Compound & Method & Remark & Young's modulus [GPa] \\
\hline
amorphous molybdenum-yttrium-titanium-silicon alloy (54 at.% Mo, 22 at.% Y, 17 at.% Ti and 7 at.% Si) & ML-r²SCAN & a learned potential made the glass; the modulus is about 15% above a fully relaxed glass's & 92 \\
a-Zr₁₄La₇.₉Bi₇.₅Ti₆.₅O₆₄.₁ & ML-r2SCAN+rVV10 & a learned potential made the glass & 94 \\
amorphous H44C41Lu15 at 1.864 g/cm³ & ML-r2SCAN+rVV10 & a learned potential made the glass & 98 \\
a-(Ba₀.₈₃Sr₀.₁₇)O & ML-r2SCAN+rVV10 & a learned potential made the glass & 37.3 \\
amorphous arsenic-antimony-tellurium (8 at.% As, 5 at.% Sb and 87 at.% Te) & ML-r2SCAN+rVV10 & a learned potential made the glass & 19.3 \\
amorphous iron-lanthanum-zirconium alloy (62 at.% Fe, 29 at.% La and 9 at.% Zr) & ML-r²SCAN & a learned potential made the glass; the modulus is about 15% above a fully relaxed glass's & 52.3 \\
a-Ta₂₅.₄Ca₂.₄Ti₂.₁O₇₀.₁ & ML-r2SCAN+rVV10 & a learned potential made the glass & 90 \\
amorphous silicon-carbon-oxygen (61 at.% Si, 30 at.% C and 9 at.% O, 2.712 g/cc) & ML-r2SCAN+rVV10 & a learned potential made the glass & 201 \\
a-Si₂₀.₃Hf₁₃O₆₆.₇ & ML-r2SCAN+rVV10 & a learned potential made the glass & 80 \\
amorphous phosphorus-selenium (16 at.% P and 84 at.% Se) & ML-r2SCAN+rVV10 & a learned potential made the glass & 12.8 \\
amorphous Al77Si23 oxynitride with 11% N & ML-r2SCAN+rVV10 & a learned potential made the glass & 149 \\
a-Zr₂₀.₁Sc₁₆.₅O₆₀.₂N₃.₂ & ML-r2SCAN+rVV10 & a learned potential made the glass & 141 \\